Machine-learning estimates, not calculations

Q: What does ML-estimated r2SCAN+rVV10 give for a cubic TbHg(100)/cubic spinel ZnAl$_{2}$S$_{4}$(100) junction (remark: this method failed a lab check: work of separation)?
A: The ideal work of separation (W$_{sep}$) is 3 J/m^2.